Rough figures, taken from calculations and perturbed at random.

Based on approximate HSE06, the pairing energy (neutral pair from neutral constituents, > 0 is attractive) for a complex of zinc on the indium site and carbon on the phosphorus site in zinc-blende InP (No. 216) is estimated at about -0.53 eV.
We report the approximate r2SCAN migration barrier for 3D diffusion for vacancy-assisted diffusion of substitutional copper on platinum sites in fcc Pt as 1.28 eV.
If approximate r2SCAN is used for the interface of germanium grown on (111) silicon, the resulting electron barrier from Si into Ge is about 0.2 eV.
What does approximate r2SCAN give for the segregation energy from bulk Si of a substitutional B impurity (Ge or Si site) at the Si0.5Ge0.5-on-Si(110) interface (1.19×10¹⁴/cm²) (remark: the alloy is an ordered stand-in)? -0.24 eV.
The approximate r2SCAN prediction for the minimum energy found with respect to the nearest pair for charge +4 and defect–defect distance 4.13 Å of a complex of a vacant oxygen site and a vacant oxygen site in bixbyite In2O3 is about 0.5 eV.
Turning to migration of the chromium interstitial in wurtzite AlN (3+ charge state, unpaired electrons: 3), the approximate r2SCAN three-dimensional diffusion barrier (upper limit) amounts to about 2.84 eV.
The table lists the approximate HSE06 (4−/3−) thermodynamic transition level below the conduction band edge for a complex of nitrogen on the oxygen site and carbon on the aluminum site in sapphire (Al2O3) (remark: C_Al–N_O(-4) has rearranged away from the named sites; C_Al–N_O(-4) may not be converged; the host may rearrange around C_Al–N_O(-4)) as about 0.72 eV.
The approximate r2SCAN with HSE06 band edges functional places the n-type SBH for Ti3Rh5 on SiGe(110) (remark: this method failed its lab check) at 0.7 eV.
For the E_seg per defect of the Ir Σ11(332) GB with Cl substituted at both its most open and its most compressed site, approximate r2SCAN (VASP, on a learned potential's structure, coarse mesh, spin orbit: True) yields -2.6 eV.
System: a complex of sodium on the tin site and indium on the tin site in α-SnO (No. 129); functional: approximate HSE06; pairing energy (neutral pair from neutral constituents, > 0 is attractive): about 0.0 eV.
The predicted pairing energy (F_O (q = +1) + Va_O (q = 0) -> (F_O-Va_O) (q = +1), > 0 is attractive) for F on O's site next to a vacancy of O in monoclinic HfO2 (P21/c), using approximate PBE0, is -0.20 eV.
Within the approximate r2SCAN approximation, the energy of segregation to the interface from within GaAs for Sn in place of Ga or In at the interface of In0.5Ga0.5P on GaAs(001) (0.78×10¹⁴ per cm²) takes the value 0.0 eV.
Approximate r2SCAN metastable (−/0) thermodynamic transition level above the valence band edge for a complex of the hydrogen interstitial and silicon on the hafnium site in baddeleyite-type HfO2: about 1.6 eV.
Note on PtS2 on BiBrTe: electron barrier from BiBrTe into PtS2 with approximate r2SCAN+rVV10 with HSE06 band edges is 0.16 eV.
Applied to vacancy-assisted diffusion of substitutional niobium on silver sites in fcc Ag, approximate r2SCAN gives the vacancy formation energy (Evf) as about 0.83 eV.
Property: hole barrier from Bi2Te2S into PbBi2Te4; system: a PbBi2Te4/Bi2Te2S heterobilayer (remark: this method failed a lab check: barrier for holes); approximate r2SCAN+rVV10 with HSE06 band edges value: 0.2 eV.
This section concerns P4/nmm LaCuOSe(102) on P-4m2 Si3Ge(110) [diamond structure (100)], whose hole barrier from LaCuOSe into Si3Ge in approximate r2SCAN+rVV10 with HSE06 band edges is about -1.05 eV.
